Note: every value here is a machine-learned estimate of the named method's result; none was calculated or measured. Some random noise has been added.

With exchange and correlation described by ML-r2SCAN, the bulk-to-interface transfer energy (dopant energy at the best interface site minus that in the semiconductor) for an interface between Ru and Si(111) containing one B atom in an interstitial position (remark: an idealized interface) is -3.0 eV.
Note on one Sc atom in an interstitial position in the interfacial region of Co/Si(001) (remark: an idealized interface): bulk-to-interface segregation energy with ML-r2SCAN is -3.4 eV.
For a system consisting of the amorphous Ba0.8La0.2O1.1/Si(001) heterointerface hosting a single Na interstitial (remark: an idealized interface; a learned potential made the glass), the ML-r2SCAN dopant segregation energy (best interface site relative to the semiconductor interior, negative if the interface is preferred) is -2.31 eV.
For the amorphous Y2O3/SiGe(001) interface with an extra Pt atom between lattice sites (remark: an idealized interface; a learned potential made the glass), the ML-r2SCAN dopant segregation energy is -0.6 eV.
With exchange and correlation described by ML-r2SCAN, the dopant segregation energy (positive if the dopant prefers the semiconductor interior to every interface site) for Ga on the Ge sublattice at the junction of ScSi and Ge(001) (remark: an idealized interface) is -0.4 eV.
The ML-r2SCAN functional places the minimum segregation energy (interface minus semiconductor interior, at the most favourable site) for Al substituting for Si placed at the Pt3In-on-Si(001) interface (remark: an idealized interface) at -1.4 eV.
The dopant segregation energy obtained with ML-r2SCAN for the amorphous Sc0.8Y0.2O1.5/Si(001) interface with Al at an interstitial site (remark: an idealized interface; a learned potential made the glass) is -2.6 eV.
The ML-r2SCAN prediction for the interfacial dopant segregation energy of substitutional Bi at the NbB (relaxed from COD 1511254)/Si(111) interface (remark: an idealized interface) is -1.10 eV.
In ML-r2SCAN, the interface segregation energy (lowest-energy interface site minus semiconductor bulk site) associated with Co at an interstitial site in the interfacial region of amorphous HfSiO4/Si(001) (remark: an idealized interface; a learned potential made the glass) is -0.1 eV.
The entry for Si on the Ge sublattice at the buried interface of Sr (fcc)-covered Ge(001) (remark: an idealized interface) records the ML-r2SCAN dopant segregation energy (best interface site relative to the semiconductor interior, negative if the interface is preferred) as 0.2 eV.
With the ML-r2SCAN functional, the interface segregation energy (lowest-energy interface site minus semiconductor bulk site) for Be occupying one Ge site at the interface between YPt3 and Ge(111) (remark: an idealized interface) works out to -1.0 eV.
Density functional theory with ML-r2SCAN puts the segregation energy (dopant energy at the best interface site minus that inside the semiconductor) for P occupying one Ge site at an interface site in the NiSi (MnP type)/Ge(001) stack (remark: an idealized interface) at about -1.24 eV.
Q: What is the ML-r2SCAN interface segregation energy for the Li interstitial sitting between the TaB2 (AlB2 type) film and the Si(111) surface (remark: an idealized interface)? A: -0.17 eV.
For reference, the ML-r2SCAN segregation energy (dopant energy at the best interface site minus that inside the semiconductor) for one Sb atom in place of a host Si atom at the junction of IrO2 and Si(111) (remark: an idealized interface) is -2.41 eV.
For an interface between Pd (fcc) and Si(110) containing substitutional Be (remark: an idealized interface), the ML-r2SCAN segregation energy per atom (most stable interface position minus a position inside the semiconductor) is -2.06 eV.
The value we adopt for the ML-r2SCAN bulk-to-interface transfer energy (dopant energy at the best interface site minus that in the semiconductor) of a substitutional Bi atom at the interface of Si(110) with an overlayer of Gd3Si5 (AlB2 type with ordered vacancies) (remark: an idealized interface) is about -1.6 eV.
Evaluating the dopant segregation energy (best interface site relative to the semiconductor interior, negative if the interface is preferred) for TiPt3 (relaxed from COD 1539263) on Si(110) with interstitial Ti at the interface (remark: an idealized interface) with ML-r2SCAN gives about -2.0 eV.
